Machine-learning estimates, not calculations

estimated r2SCAN+rVV10 run on film of tetragonal Pa (101) on hexagonal Hf (0001) finished: work of separation = 3.6 J/m^2
estimated r2SCAN+rVV10 run on film of orthorhombic CuTe (001) on rhombohedral Ba2NF (10-14) (remark: this method failed a lab check: work of separation) finished: work of separation = 0.7 J/m^2
estimated r2SCAN+rVV10 run on Pm-3m TiIr3(110) on P4/mmm TiAlN2(110) [rock salt (100)] finished: work of separation = 3.1 J/m^2
estimated r2SCAN+rVV10 run on film of tetragonal NbPd3 (001) on cubic TbAs (100) finished: work of separation = 2.6 J/m^2
estimated r2SCAN+rVV10 run on film of hexagonal TaB2 (10-11) on hexagonal Ti2GaC (0001) finished: work of separation = 4.7 J/m^2
estimated r2SCAN+rVV10 run on P63/mmc Ti2GaN(10-10) on I4/mmm Pt2Si(112) finished: work of separation = 2.1 J/m^2
estimated r2SCAN+rVV10 run on film of hexagonal Pd2Si (10-10) on hexagonal Tl (10-10) finished: work of separation = 1.7 J/m^2
estimated r2SCAN+rVV10 run on Ta(110) on ScPO4(100) (zircon structure) (remark: this method failed a lab check: a work of adhesion's change between two substrates) finished: work of separation = 1.2 J/m^2
estimated r2SCAN+rVV10 run on film of orthorhombic CoB (110) on cubic Ta (110) finished: work of separation = 5.6 J/m^2
estimated r2SCAN+rVV10 run on film of cubic Nb (100) on tetragonal LaOCl (001) (remark: this method failed a lab check: work of separation) finished: work of separation = 0.8 J/m^2
estimated r2SCAN+rVV10 run on film of cubic Mo3Ga (111) on orthorhombic Ti2Se (110) finished: work of separation = 4.2 J/m^2
estimated r2SCAN+rVV10 run on Pm-3m MgPd(100) on Fm-3m Ca(100) finished: work of separation = 2.5 J/m^2
estimated r2SCAN+rVV10 run on P63/mmc V2AlC(0001) on Fm-3m SnTe(110) (remark: this method failed a lab check: work of separation) finished: work of separation = 2.3 J/m^2
estimated r2SCAN+rVV10 run on Pnma Sr3SiO(010) on C2221 Y3TaO7(010) finished: work of separation = 1.3 J/m^2
estimated r2SCAN+rVV10 run on film of hexagonal Ti (0001) on cubic Ac (110) finished: work of separation = 2.3 J/m^2
estimated r2SCAN+rVV10 run on film of TiSi2 (001) (Fddd) on cubic SrTl (110) finished: work of separation = 1.7 J/m^2
estimated r2SCAN+rVV10 run on Ag (111) coating on RuB2 (210) (remark: this method has passed no lab check, and failed one on pairs that react) finished: work of separation = 2.4 J/m^2
estimated r2SCAN+rVV10 run on Pt3Sn (111) coating on IrSi (011) (remark: this method has passed no lab check, and failed one on pairs that react) finished: work of separation = 3 J/m^2
estimated r2SCAN+rVV10 run on film of cubic LaSb (100) on rhombohedral AlF3 (10-14) (remark: this method failed a lab check: work of separation) finished: work of separation = 0.7 J/m^2
estimated r2SCAN+rVV10 run on film of hexagonal Mg (0001) on cubic FeNi3 (111) finished: work of separation = 2.7 J/m^2
estimated r2SCAN+rVV10 run on film of trigonal MgBr2 (0001) on tetragonal LuPO4 (100) finished: work of separation = 0.2 J/m^2
estimated r2SCAN+rVV10 run on Rh (001) coating on SrO (110) (remark: this method failed a lab check: a work of adhesion's change between two substrates) finished: work of separation = 1.7 J/m^2
estimated r2SCAN+rVV10 run on film of cubic LaNi2 (100) on tetragonal Ba2HfS4 (001) (remark: this method failed a lab check: work of separation) finished: work of separation = 1.3 J/m^2
estimated r2SCAN+rVV10 run on film of cubic Th (110) on cubic TiTc (110) finished: work of separation = 3.3 J/m^2
estimated r2SCAN+rVV10 run on P4/mmm TiAlN2(001) [rock salt (100)] on P63mc MoN(10-10) finished: work of separation = 3.6 J/m^2
estimated r2SCAN+rVV10 run on film of hexagonal HfB2 (10-11) on hexagonal YCu5 (10-10) finished: work of separation = 2.8 J/m^2
estimated r2SCAN+rVV10 run on film of rhombohedral B6P (0001) on hexagonal WSe2 (0001) finished: work of separation = 0.8 J/m^2
estimated r2SCAN+rVV10 run on film of tetragonal ZrO2 (001) on orthorhombic BiInO3 (110) finished: work of separation = 1.1 J/m^2
estimated r2SCAN+rVV10 run on film of InSe (0001) (P63/mmc) on tetragonal Bi2O2Se (112) finished: work of separation = 0.3 J/m^2
estimated r2SCAN+rVV10 run on film of rhombohedral Mo3Te4 (11-20) on hexagonal CuS (0001) finished: work of separation = 0.6 J/m^2
estimated r2SCAN+rVV10 run on film of cubic LiH (100) on cubic Ge (110) finished: work of separation = 0.5 J/m^2
estimated r2SCAN+rVV10 run on film of orthorhombic Co2Si (001) on tetragonal Hf2Ge (112) finished: work of separation = 3.9 J/m^2